Estimates, from a fitted model

For each compound: ML-estimated longitudinal sound velocity v_L [km/s]; ML-estimated characteristic Debye temperature [K]; ML-estimated volume per atom [Å³]; ML-estimated hardness [GPa]
In2(PtSi)3 | 4.4, 261, 17.01, 7.0
Mo9S11 | 4.4, 259, 19.45, 3.78
Zr3AlFe4CN2 | 6.8, 483, 12.38, 11.3
Ta3Nb2Sn | 4.6, 248, 18.36, 6.4
Cu2.93Ag0.07SbSe4 | 3.9, 236, 22.7, 1.83
Li3GdBr6 | 3.0, 188, 25.7, 0.85
Mg2H2SiO5 | 7.1, 600, 9.93, 5.7
GeHgSb2 | 3.3, 189, 30.1, 2.12